film of MoSi2(001) on Nd2S3(100); ML-r²SCAN+rVV10 (remark: this method failed a lab check); work of separation (WoS) 0.99 J m-2
film of LiZn(100) on cubic C(100), lattice match 3; ML-r²SCAN+rVV10 (remark: this method failed a lab check); work of separation (WoS) 3.24 J m-2
film of TiIr3(110) on NbAs2(001); ML-r²SCAN+rVV10 (remark: this method failed a lab check); work of separation (WoS) 4.42 J m-2
film of InGa3N4(010) [wurtzite (11-20)] on V3B2(100); ML-r²SCAN+rVV10 (remark: this method failed a lab check); work of separation (WoS) 3.87 J m-2
film of Pt(100) on Ba3W2O9(11-20); ML-r²SCAN+rVV10 (remark: this method failed a lab check); work of separation (WoS) 0.81 J m-2
I41/amd Sn(100) on Cmcm TiSi2(001); ML-r²SCAN+rVV10 (remark: this method failed a lab check); work of separation (WoS) 1.41 J m-2
Pm-3n Nb3Pt(111) on P4/nmm Ba2OTe(001); ML-r²SCAN+rVV10 (remark: this method failed a lab check); work of separation (WoS) 1.24 J m-2
film of Al5C3N(0001) on Ge(110), lattice match 3; ML-r²SCAN+rVV10 (remark: this method failed a lab check); work of separation (WoS) 0.60 J m-2
I41/a SrWO4(001) on I-4 ZnIn2Te4(100); ML-r²SCAN+rVV10 (remark: this method failed a lab check); work of separation (WoS) 0.21 J m-2
film of PbSe(100) on CuInS2(110); ML-r²SCAN+rVV10 (remark: this method failed a lab check); work of separation (WoS) 0.50 J m-2
Cmcm TaB(010) on P63/mmc Ru(10-10); ML-r²SCAN+rVV10 (remark: this method failed a lab check); work of separation (WoS) 6.15 J m-2
P2/c InTaO4(010) on Pmc21 AlGaN2(010) [wurtzite (10-10)]; ML-r²SCAN+rVV10 (remark: this method failed a lab check); work of separation (WoS) 2.36 J m-2